# ML estimates for known or invented materials

Task: estimate the ML-r²SCAN result for Sc$_7$UAl$_3$B$_7$Rh$_7$ [P2/m] (remark: without LO-TO splitting).
Answer: highest optical phonon frequency at Γ 690 cm^-1

Task: estimate the ML-r²SCAN+rVV10 result for magnesium iodide [P3m1].
Answer: shear modulus of elasticity 11 GPa

Q: What does ML-r²SCAN give for a single Sn ↔ Si site swap in ordered Sn$_{0.5}$Si$_{0.5}$S$_2$ [I$\bar{4}$] (charge: 0)?
A: The energy cost of swapping two nearby atoms is 0.8 eV.

Q: What does ML-r²SCAN give for the neutral point defect Vac$_{O}$ in Gd$_2$BiAuO$_6$ [P$\bar{1}$] (O-rich)?
A: The E$_f$ is 2.2 eV.